# Predictions of a model fitted to DFT for possibly hypothetical materials (not calculations)

[ML-r²SCAN+rVV10] Sn₂HfS₄ (C2/m), temperature: 300: Tr(κL)/3 of the isotopically pure material at room temperature (BTE, r2SCAN functional) = 1.84 W m⁻¹ K⁻¹
[ML-r²SCAN] CdCuAgSiSe₄ (I4̄): Tr(κL)/3 of the isotopically pure material at room temperature (BTE, r2SCAN functional) = 1.19 W m⁻¹ K⁻¹
[ML-r²SCAN] Gd3BiO6 (R-3), at 300 K: isotope-pure lattice thermal conductivity (LTC) = 3.11 W m⁻¹ K⁻¹
[ML-r²SCAN] GdBO3 (R-3c), at 300 K: isotope-pure lattice thermal conductivity (LTC) = 4.0 W m⁻¹ K⁻¹
[ML-r²SCAN] Al₂SrBa₂N₄ (P1̄), T = 300 K: isotope-pure lattice thermal conductivity (LTC) = 3.8 W m⁻¹ K⁻¹
[ML-r²SCAN+U+rVV10] Cr₂Sr₂RbF₁₁ (I4/mmm), T = 300 K: isotope-pure lattice thermal conductivity (LTC) = 1.65 W m⁻¹ K⁻¹
[ML-r²SCAN] TaMgYCaO₆ (Pc): Tr(κL)/3 of the isotopically pure material at room temperature (BTE, r2SCAN functional) = 3.9 W m⁻¹ K⁻¹
[ML-r²SCAN] SrAuF6 (P-1), at 300 K: isotope-pure lattice thermal conductivity (LTC) = 1.81 W m⁻¹ K⁻¹
[ML-r²SCAN+rVV10] Mg₄RbP₃ (P4/mmm): Tr(κL)/3 of the isotopically pure material at room temperature (BTE, r2SCAN functional) = 3.3 W m⁻¹ K⁻¹
[ML-r²SCAN] ZnCs₂F₄ (R3m), T = 300 K: isotope-pure lattice thermal conductivity (LTC) = 0.93 W m⁻¹ K⁻¹
[ML-r²SCAN] Be₂AcSmO₅ (Cc), T = 300 K: isotope-pure lattice thermal conductivity (LTC) = 2.09 W m⁻¹ K⁻¹
[ML-r²SCAN] CaTe (Fm3̄m), temperature: 300: Tr(κL)/3 of the isotopically pure material at room temperature (BTE, r2SCAN functional) = 12.2 W m⁻¹ K⁻¹